## ZrGa₂/ZnO (101̄0) interface
ML-DFT-r2SCAN results
interfacial energy per unit area (γ_int): -0.70 J/m2

## MoP on 4H-SiC(0001)
ML-DFT-r2SCAN results
interfacial energy per unit area (γ_int): 1.73 J/m2

## Mo₂N/GaSb (110) interface
ML-DFT-r2SCAN results
interfacial energy per unit area (γ_int): 1.03 J/m2

## Pd2Ge on InAlP2(110)
ML-DFT-r2SCAN results
interfacial energy per unit area (γ_int): 0.79 J/m2

## ZrNi₂Ga/GaN (101̄0) interface
ML-DFT-r2SCAN results
interfacial energy per unit area (γ_int): 0.64 J/m2

## Al on ZnO(0001)
ML-DFT-r2SCAN results
interfacial energy per unit area (γ_int): -5.81 J/m2

## YGe/6H-SiC (0001̄) interface
ML-DFT-r2SCAN results
interfacial energy per unit area (γ_int): 1.84 J/m2

## Mo3Si on GaN(0001)
ML-DFT-r2SCAN results
interfacial energy per unit area (γ_int): 1.86 J/m2

## WIr₃/Ge (111) interface
ML-DFT-r2SCAN results
interfacial energy per unit area (γ_int): 1.09 J/m2

## ZrMo₂/ZnSe (001) interface
ML-DFT-r2SCAN results
interfacial energy per unit area (γ_int): 0.24 J/m2

## Sc₂Pt/Ga₂AsP (001) interface
ML-DFT-r2SCAN results
interfacial energy per unit area (γ_int): -0.48 J/m2

## AuGa2 on AlN(0001)
ML-DFT-r2SCAN results
interfacial energy per unit area (γ_int): 1.67 J/m2